Output of a DFT surrogate (not first-principles results)

Compound	Space group	System	Functional	Remark	Distance of the deepest charge transition level from the closer band edge [eV]
AlTaO4	Pbcn	interstitial Si	ML-r2SCAN, against HSE06's band edges	-	0.90
AlPS₄	No. 63	Zn interstitial (Znᵢ)	ML-r2SCAN, against HSE06's band edges	-	1.35
Bi₁₂GeO₂₀	No. 197	Pd on the Ge site (Pd_Ge)	ML-r2SCAN, against HSE06's band edges	-	1.66
HfMgAg₂O₄	No. 10	N on the O site (N_O)	ML-r2SCAN, against HSE06's band edges	-	0.82
B3InP4	P-43m	Cr on B's site	ML-r2SCAN, against HSE06's band edges	-	0.68
SiC	No. 186	In on the Si site (In_Si)	ML-r2SCAN, against HSE06's band edges	-	0.69
SnHgLi₂Se₂S₂	No. 5	Pd interstitial (Pdᵢ)	ML-r2SCAN, against HSE06's band edges	-	0.73
BaAg2Te2	Pnma	interstitial Mg	ML-r2SCAN, against HSE06's band edges	-	0.460
InScO₃	No. 161	H interstitial (Hᵢ)	ML-r2SCAN, against HSE06's band edges	-	0.471
Si₁₉Te₈	No. 161	P on the Te site (P_Te)	ML-r2SCAN, against HSE06's band edges	-	0.377
Zr₂SrO₅	No. 14	vacancy on the O sublattice (V_O)	ML-r2SCAN, against HSE06's band edges	-	1.43
CaSiO₃	No. 14	P interstitial (Pᵢ)	ML-r2SCAN, against HSE06's band edges	-	3.15
GeSCl2	Pnna	Ga on Ge's site	ML-r2SCAN+rVV10, against HSE06's band edges	-	1.45
Ag₂GeSe₂S	No. 36	Cl interstitial (Clᵢ)	ML-r2SCAN+rVV10, against HSE06's band edges	-	0.362
Ta₆BaO₁₆	No. 38	Te on the Ta site (Te_Ta)	ML-r2SCAN, against HSE06's band edges	-	1.38
ZnCu₂GeTeS₃	No. 8	Ni on the Cu site (Ni_Cu)	ML-r2SCAN, against HSE06's band edges	-	0.361
HfSr₂Po₃GeO₁₂	No. 121	Ac interstitial (Acᵢ)	ML-r2SCAN, against HSE06's band edges	-	1.40
RaS	Cmcm	K on Ra's site	ML-r2SCAN, against HSE06's band edges	-	0.56
Au₃InO₆	No. 2	Cl interstitial (Clᵢ)	ML-r2SCAN, against HSE06's band edges	-	0.94
Tm₃InS₆	No. 11	H interstitial (Hᵢ)	ML-r2SCAN, against HSE06's band edges	4f levels left out	0.53
IrSc₃O₆	No. 148	H interstitial (Hᵢ)	ML-r2SCAN, against HSE06's band edges	-	1.72
Ca₃SeS₂	No. 71	Li interstitial (Liᵢ)	ML-r2SCAN+rVV10, against HSE06's band edges	-	0.266
Ti₄Sr₃BaO₁₂	No. 107	Ga on the Ti site (Ga_Ti)	ML-r2SCAN, against HSE06's band edges	-	0.345
ZnCu₂GeTe₃S	No. 8	Be interstitial (Beᵢ)	ML-r2SCAN+rVV10, against HSE06's band edges	-	0.163